bilayer KCl(H2O)2 / ML-r2SCAN+rVV10 (remark: this method failed a lab check) / work of adhesion: 0.465 J m-2
two-layer SnCoI4 / ML-r2SCAN+rVV10 (remark: this method failed a lab check) / work of adhesion: 0.206 J m-2
two-layer ScOCl / ML-r2SCAN+rVV10 (remark: this method failed a lab check) / work of adhesion: 0.209 J m-2
two-layer CrOBr / ML-r2SCAN+rVV10 (remark: this method failed a lab check) / work of adhesion: 0.251 J m-2
two-layer Ti2PTe2 / ML-r2SCAN+rVV10 (remark: this method failed a lab check) / work of adhesion: 0.371 J m-2
bilayer InGeS / ML-r2SCAN+rVV10 (remark: this method failed a lab check) / work of adhesion: 0.258 J m-2
two-layer LiOH / ML-r2SCAN+rVV10 (remark: this method failed a lab check) / work of adhesion: 0.307 J m-2
two-layer MnCuP2S6 / ML-r2SCAN+rVV10 (remark: this method failed a lab check) / work of adhesion: 0.258 J m-2
two-layer Mn3Ni4 / ML-r2SCAN+rVV10 (remark: this method failed a lab check) / work of adhesion: 0.401 J m-2
two-layer VCl2 / ML-r2SCAN+rVV10 (remark: this method failed a lab check) / work of adhesion: 0.203 J m-2
bilayer SiCl3 / ML-r2SCAN+rVV10 (remark: this method failed a lab check) / work of adhesion: 0.135 J m-2